Estimates for ideal, clean interfaces

According to ML-estimated r2SCAN+rVV10, Pm-3n Cr3Si(100) on P6/mmm SrAg5(10-10) has a work of interfacial separation of 2.25 J/m². According to ML-estimated r2SCAN+rVV10, P63/mmc Ta4AlC3(0001) on Im-3m Li(111) has a work of interfacial separation of 2.14 J/m². At the ML-estimated r2SCAN+rVV10 level, R-3 MgPdF6(01-12) on Pmc21 AlGaN2(100) [wurtzite (11-20)] shows a work of interfacial separation of 2.5 J/m². At the ML-estimated r2SCAN+rVV10 level, hexagonal Co(10-11) on LaRh(010) shows a work of interfacial separation of 2.58 J/m².